Values estimated by a neural network for known or invented materials

With ML-r2SCAN+rVV10, we obtain for SrTa2F12 (strontium tantalum fluoride) (#2) a G of 15.4 GPa.
Calculations on ML tin monosulfide supported on zirconium silicon selenide with ML-r2SCAN+rVV10 yield an unrelaxed separation energy per unit area of 0.34 J/m².
Calculations on ZnSiAs2(1 0 1) (#122) (from the bulk band edges) with ML-hybrid DFT (HSE06) yield an ionization potential of 4.96 eV.
With ML-DFT (r2SCAN), we obtain for K2TiO2S (C2/c) an estimated bandgap energy of 2.94 eV.
Calculations on Rb3Ac2Mn3PbBr17 (#1) with ML-hybrid DFT (HSE06) yield an estimated bandgap energy of 3.13 eV.
Calculations on N on O's site in CsHo(CO3)2 (C2/c) with ML-hybrid DFT (HSE06) (remark: further charges may be stable; 4f levels left out) yield a (+1/0) donor level above the valence band of 0.57 eV.
Calculations on a β-Al0.25In0.25Ga1.5O3/β-(AlxGa1−x)2O3 (x = 0.625) heterostructure on β-Al0.75In0.5Ga0.75O3(−201) with an ML model of a dielectric-dependent hybrid + SOC (remark: this method failed a lab check) yield a valence-band edge of β-Al0.25In0.25Ga1.5O3 above that of β-Al1.25Ga0.75O3 of 0.33 eV.
Calculations on the (131) surface of Cu4P (Cmmm) with ML-DFT (r2SCAN) yield a work function φ of 4.82 eV.